Properties predicted by machine learning for known or invented materials (not calculations):

Crystal  Symmetry  System  Theory  Remark  Result
Al₂GeP₄Zn (102)  I4̄  from the bulk band edges  ML-HSE06  -  ionization energy 5.92 eV
Al₂CoPt₉ (001)  P4/mmm  -  ML-r2SCAN  -  surface energy 2.05 J/m2
CrO₁₆Sn₇  R3̄  -  ML-r2SCAN  -  mean electron mass 7.5 m_e
Cr (110)/BaSO₄ (001)  -  -  ML-r2SCAN+rVV10 with HSE06 band edges  -  electron barrier 3.25 eV
AlCl₂·2H₂O  C2/m  -  ML-r2SCAN+U+rVV10  -  energy of formation -1.43 eV/atom
CaB2  P6/mmm  -  ML-r2SCAN+rVV10  -  bulk modulus 120 GPa
Al (111)/SrO-terminated SrTiO₃ (001)  -  -  ML-r2SCAN+rVV10  this method failed a lab check  work of separation 0.92 J/m²
Ga (010)/YAlO₃ (001)  -  -  ML-r2SCAN+rVV10  this method failed a lab check  work of separation 1.10 J/m²
F₉Fr₂H₃Mn₂V₂  P1̄  -  ML-HSE06  -  electronic permittivity 2.53
RhPSe  P213  Br on Se's site  ML-r2SCAN with HSE06 band edges  further charges may be stable  transition level above valence band (0/-1) 1.87 eV
LaP₂Pt₂Sr  P3̄m1  -  ML-r2SCAN  -  energy of formation -1.43 eV/atom
MnO₂ (110)  Pbcn  -  ML-r2SCAN  -  ionization energy 7.38 eV
AlPO₄ (0001) deposited on AlPO₄ (0001), lattice match 2  -  -  ML-r2SCAN+rVV10 with HSE06 band edges  -  valence offset (film less substrate) -0.01 eV
MnSSeZn  R3m  -  ML-r2SCAN+rVV10  -  estimated band gap 2.12 eV
Sr2LaNbN4  Pmn21  at 300 K  ML-r2SCAN  -  isotopically pure lattice thermal conductivity 7.1 W/(m K)
C₄Ho₄Se₃Ta₃Ti (011̄8)  R3  -  ML-r2SCAN  -  work function 3.20 eV